Estimates from a network trained on simulations for possibly hypothetical materials (not simulated directly)

ML-r2SCAN meta-GGA gives monoclinic Hf2Mn2Ge2C (C2/m) an unscreened plasma frequency of 2.37 eV.

ML-r2SCAN meta-GGA gives orthorhombic Zr7Cu5SbPd (Cmmm) an estimated band gap of 0.00 eV.

ML-r2SCAN+U gives monoclinic Na3Li3Rh2F12 (P21) (300 K) a lattice thermal conductivity without isotope scattering of 1.25 W/(m·K).

ML-r2SCAN+rVV10 predicts that TaTe4(100) on a 4H SiC(11-20) substrate (remark: this method failed a lab check) has a W_sep of 0.72 J/m².